ML-r2SCAN meta-GGA gives CaBi2O4 (R3m) a direction-averaged phonon thermal conductivity of the isotopically pure crystal at 300 K from the Boltzmann transport equation with r2SCAN of 2.57 W/mK. ML-HSE06 hybrid DFT predicts that a niobium-on-selenium substitution in RbSm2CuSe4 (Cmcm) (remark: further charges may be stable; 4f levels left out) has a (+1/0) charge transition level above the VBM of 0.72 eV. ML-r²SCAN+rVV10 gives glassy (In2O3)0.29(SnO2)0.452(WO3)0.194(ZrO2)0.065 (remark: a learned potential made the glass) a formation energy E_f of -1.95 eV atom⁻¹. an ML model of a learned potential predicts that glassy Ge12As36Se52 (at.%) has a mass per unit volume of 4.19 g cm⁻³. ML-r2SCAN meta-GGA predicts that ordered SrZn5As3.5P0.5 (P-3m1) has a conduction-band effective mass of 0.237 m_e. ML-r²SCAN+rVV10 with HSE06 band edges predicts that Fm-3m Na2O(111) on Pnma YF3(010) has a band offset VBM(Na2O) − VBM(YF3) of 5.77 eV. ML-r²SCAN+rVV10 predicts that La2PdS5 (P21/c) (remark: without LO-TO splitting) has a top zone-centre optical mode of 399 cm-1. ML-r2SCAN meta-GGA predicts that the (10-14) surface of Mg7Ga2O10 (R-3m) has an E_vac − E_VBM of 5.31 eV. an ML model of a dielectric-dependent hybrid + spin-orbit coupling gives the β-Al1.25In0.5Ga0.25O3/β-Al0.75In0.5Ga0.75O3 heterojunction grown on β-In0.5Ga1.5O3(001) (remark: this method failed a lab check) a band offset VBM(β-Al1.25In0.5Ga0.25O3) − VBM(β-Al0.75In0.5Ga0.75O3) of -0.20 eV. ML-r2SCAN meta-GGA gives melt-quenched amorphous Co78La11Zr11 (at.%) (remark: a learned potential made the glass) a formation energy E_f of 0.02 eV atom⁻¹. ML-r²SCAN with HSE06 band edges predicts that La on Zr's site in ZrSiO4 (I41/a) (in the growth that favours it most) (remark: further charges may be stable) has a formation energy with the Fermi level at midgap of 0.73 eV. ML-r2SCAN meta-GGA predicts that the (100) surface of FeHfRu2 (P4/mmm) has a surface energy γ of 2.63 J/m^2. ML-r2SCAN meta-GGA predicts that Ba2Ag4Nb3Sn (P-4m2) has an unscreened plasma frequency of 2.44 eV. ML-r²SCAN+rVV10 gives TaB2 (10-11)/BaCl2 (001) (remark: this method failed a lab check) an interface separation energy of 0.56 J/m^2. ML-HSE06 hybrid DFT predicts that a chlorine-on-oxygen substitution in Sr2Sc2(B2O5)(BO3)2 (C2/c) (remark: further charges may be stable) has a (0/-1) charge transition level above the VBM of 4.98 eV. ML-r²SCAN+rVV10 with HSE06 band edges predicts that a potassium-on-cadmium substitution in HgCd2Te2Se (Cmc21) (at the chemical potential limit most favorable to the defect) (remark: further charges may be stable) has a formation energy with the Fermi level at midgap of 1.39 eV. ML-HSE06 hybrid DFT predicts that Al on Sn's site in SrSnO3 (I4/mcm) (remark: further charges may be stable) has a (0/-1) charge transition level above the VBM of 0.81 eV. ML-r²SCAN+rVV10 predicts that Na6SeS5 (P-62m) has a mh* of 1.94 m_e. ML-r²SCAN+rVV10 predicts that Bi2Ru2O7 (100)/Cs2TeBr6 (100) (remark: this method failed a lab check) has an interface separation energy of 0.36 J/m^2. ML-HSE06 + spin-orbit coupling gives the InxGa1−xAs (x = 0.75)/InxAl1−xAs (x = 0.4375) heterojunction grown on In0.5Ga0.5As(110) (remark: this method failed a lab check) a band offset CBM(In0.4375Al0.5625As) − CBM(In0.75Ga0.25As) of 0.64 eV. ML-r2SCAN meta-GGA predicts that LaAg3 (P63/mmc) has a bulk resistivity at room temperature of 34.0 uOhm cm. ML-r²SCAN+rVV10 gives the VSbTeBr5 (01-12) surface (R-3m) an E_vac − E_VBM of 5.62 eV. ML-r2SCAN meta-GGA predicts that the (01-12) surface of GaYO3 (P3121) has an E_vac − E_VBM of 6.28 eV. ML-r2SCAN meta-GGA predicts that Y9Al7Zn9Ag4 (I-4) has a formation energy of -0.43 eV atom⁻¹. ML-r²SCAN+rVV10 predicts that Zn3Fe2Ga4Se12 (P1) has a bulk modulus of 42.6 GPa. ML-r2SCAN meta-GGA predicts that c-BN (110) covered by Pt3In has a specific interface energy γi of 3.72 J/m^2. ML-HSE06 hybrid DFT gives Mg2ZrBi4W2O18 (Fddd) an estimated VBM–CBM gap of 0.22 eV. ML-r2SCAN meta-GGA predicts that the Sc6CBi2 (0001) surface (P-3m1) has an electron work function of 3.53 eV. ML-HSE06 hybrid DFT predicts that an antimony-on-sulfur substitution in KBi2CuS4 (Cmc21) (remark: further charges may be stable) has a (0/-1) charge transition level above the VBM of 0.36 eV. ML-r2SCAN meta-GGA gives a dilute Ag solute in Rh (Fm-3m) a ΔH_sol (elemental solute reference) of 1.13 eV. ML-HSE06 hybrid DFT predicts that Cs3SbTe3 (P213) has an electronic dielectric constant of 4.34. ML-r²SCAN+rVV10 gives the Mo-terminated A15-type Mo3Si (110)–CuZn (110) interface (remark: this method failed a lab check) a work of interfacial separation per unit area of 3.67 J/m^2.